Estimates, from a fitted model

# ML-estimated formation enthalpy per atom [eV/atom]; ML-estimated melting point T_m [kelvins]; ML-estimated Debye temperature [K]; ML-estimated thermal conductivity k [W/mK]; ML-estimated atomic volume [Å³]
Gd1 Mo1 | 0.03 1550 210 14.9 22.6
ZrC0.61O0.39 | -1.85 3040 590 33.9 12.74
Bi2 I2 Lu2 O7 Sr2 | -2.52 1573 230 1.24 19.24
caesium pertechnetate | -1.78 816 170 1.55 20.6
Lu2 O10 Pb3 S2 | -2.07 1301 240 1.32 15.07
Ba1 Ho4 S9 Sr2 | -2.41 1948 280 1.31 24.9
O3 Tm1 Y1 | -3.94 2523 450 4.09 14.08
Ag1 F5 Ge1 [C2/c, No. 15] | -2.23 591 230 1.00 14.06
Ba3Be2H10 | -0.51 1067 320 3.67 14.26
Hf0.7Ti0.3O2 | -3.63 2340 490 3.57 11.36
P1 S2 | -0.31 659 210 4.19 24.1
BaMg(RuO3)2 | -2.00 1644 400 2.27 12.24
Ni0.92Zn0.08O | -1.28 1993 580 13.3 9.22
GdCo0.99Sm0.01O2.968 | -2.61 2034 470 4.91 10.57
O22 Te7 V2 Yb2 | -1.86 1154 300 1.59 14.47
AlN0.9As0.1 | -1.49 2369 820 20.6 11.39
Ir0.39Sn0.61O2 | -1.49 1739 470 21.0 11.52
Zr2Mg3 | -0.06 1230 330 18.1 22.5
InCo2 | 0.06 1281 290 16.5 13.66
Fe3 O11 P2 V1 | -2.19 1454 520 3.98 11.46
B3 Ce1 | -0.64 2736 560 23.3 11.95
lithium orthotitanate [P-1, No. 2] | -2.64 1340 680 3.91 9.94
Ni3 O13 V4 | -2.03 1411 510 4.42 11.37
Eu2 Zr1 | -0.03 1130 150 5.8 36.6